Machine-learning estimates, not calculations

We ran estimated r2SCAN+rVV10 on I4/mmm Pt2Si(112) on I4/mcm Mo5Si3(110) and found that its work of separation (WoS) is 3.46 J m-2. When TiSi₂(010) [Cmcm] on hexagonal Hf₂S(0001) is calculated with estimated r2SCAN+rVV10, the work of separation (WoS) is 4.37 J m-2. When hexagonal NbN(101̄0) on C15 PrMg₂(111) is calculated with estimated r2SCAN+rVV10, the work of separation (WoS) is 2.63 J m-2. We ran estimated r2SCAN+rVV10 on monoclinic Pt₃Si(101̄) on α-Pt₂Si(112) and found that its work of separation (WoS) is 3.06 J m-2.